Output of a DFT surrogate (not calculations):

According to ML-r²SCAN, the (111) surface of Ca3Cd2Pb3O8 [I-42m] has an ionization energy of 4.31 eV.
According to ML-HSE06+D3, BaAl2SiSe2S4 [P31] has a predicted band gap of 3.71 eV.